Learned estimates of DFT results for possibly hypothetical materials

HoOsBe4 (space group Pbam) by ML-r²SCAN → wavelength (dip in reflectance) 462 nm
La3N (space group No. 182) by ML-r²SCAN → wavelength (dip in reflectance) 487 nm
Mg4ZrTe3Rh3Se (space group No. 64) by ML-r²SCAN → wavelength (dip in reflectance) 561 nm
La2MgAu4Si3 (space group P-4m2) by ML-r²SCAN → wavelength (dip in reflectance) 705 nm
HfPdCuZn (space group No. 216) by ML-r²SCAN → wavelength (dip in reflectance) 483 nm
Cu6RhAl5 (space group No. 99) by ML-r²SCAN → wavelength (dip in reflectance) 566 nm
Sc2IrAl8 (space group No. 123) by ML-r²SCAN → wavelength (dip in reflectance) 561 nm
Si3Pd5Zn (space group No. 193) by ML-r²SCAN → wavelength (dip in reflectance) 645 nm
Zr4TiGe3Rh (space group No. 99) by ML-r²SCAN → wavelength (dip in reflectance) 484 nm
Ca4As3 (space group R-3m) by ML-r2SCAN+rVV10 → wavelength (dip in reflectance) 688 nm
Y3Ni2Ga4 (space group No. 12) by ML-r²SCAN → wavelength (dip in reflectance) 417 nm
Zr8Pd3Ag (space group No. 123) by ML-r²SCAN → wavelength (dip in reflectance) 546 nm
CaLaPd8B2 (space group No. 2) by ML-r²SCAN → wavelength (dip in reflectance) 555 nm
Na3Mg2SbAsPd3 (space group No. 156) by ML-r2SCAN+rVV10 → wavelength (dip in reflectance) 538 nm
Ca4AgInN2 (space group Amm2) by ML-r²SCAN → wavelength (dip in reflectance) 521 nm
MgCu4Sb2 (space group No. 136) by ML-r²SCAN → wavelength (dip in reflectance) 549 nm